Throughout this document, values are a machine-learned model's estimates of what the named functional would produce, not calculations or measurements. Some random noise has been added.

As for a vacancy on the As sublattice next to a S interstitial in CuAu-type In<sub>0.5</sub>Ga<sub>0.5</sub>As (long-range-ordered alloy), the binding energy (positive if they attract) (between neutral defects) with ML-estimated hybrid DFT (HSE06) comes out at about 3.8 eV.
When a complex of a Si atom occupying an O lattice site and B in an interstitial position in α-quartz germanium(IV) oxide is treated with ML-estimated hybrid DFT (HSE06), the binding energy (positive if they attract) (between neutral defects) is 3.0 eV.
The entry for the vacancy-centred B2V cluster in diamond cubic Si (Fd-3m) after capturing an interstitial H atom (remark: all defects neutral) records the ML-estimated hybrid DFT (HSE06) interstitial trapping energy as 2.94 eV.
Estimated segregation energy (negative when the best interface site is more stable than a site inside the semiconductor) for an interface between amorphous Al₀.₉Mg₀.₁O₁.₄₅ and SiGe(100) containing Se on a host lattice site (remark: an idealized interface; a learned potential made the glass) (ML-estimated DFT (r2SCAN)): about -2.01 eV.
The association energy for neutral pair from neutral constituents (energy released on pairing) that ML-estimated hybrid DFT (HSE06) assigns to C on Ge's site next to Co on Ge's site in zinc-blende SiGe (F-43m, an ordered alloy) is 0.3 eV.
What does ML-estimated hybrid DFT (HSE06) give for the neutral-interstitial binding energy of Ta at an interstitial site trapped by the In2V cluster in diamond-cubic Ge? about 2.4 eV.
Evaluating the association energy for neutral defects (positive means attraction) for Cd on Si's site next to Ru on Si's site in zinc-blende SiGe (F-43m, an ordered alloy) with ML-estimated hybrid DFT (HSE06) gives 0.5 eV.
Note that the ML-estimated DFT (r2SCAN) dopant segregation energy (best interface site relative to the semiconductor interior, negative if the interface is preferred) for an extra Sc atom between lattice sites at the amorphous La₀.₆Sc₀.₄O₁.₅/SiGe(100) interface (remark: an idealized interface; a learned potential made the glass) is -3.02 eV.
In ML-estimated hybrid DFT (HSE06), the binding energy (positive if they attract) (between neutral defects) associated with the Cu_Si–V_O pair in sinoite (Si2N2O) is about 3.7 eV.
The predicted interface segregation energy (lowest-energy interface site minus semiconductor bulk site) for the Ga_Si substitutional defect at the interface of Si₃Ge(001) with an overlayer of amorphous Ta₀.₈B₀.₂O₂.₃ (remark: an idealized interface; a learned potential made the glass), using ML-estimated DFT (r2SCAN), is 0.0 eV.
For a system consisting of a C–Pd defect pair (C<sub>O</sub>–Pd<sub>i</sub>) in bixbyite diindium trioxide, the ML-estimated hybrid DFT (HSE06) complex binding energy for neutral pair from neutral constituents (positive means attraction) is about 2.6 eV.
The relaxed film-substrate work of separation for the ruthenium aluminide (110)/vanadium carbide (110) (rock salt structure) interface with 8.3 F atoms per square nanometre (remark: this method has passed no lab check, and failed one on pairs that react), according to ML-estimated r2SCAN+rVV10, is 2.0 J m-2.
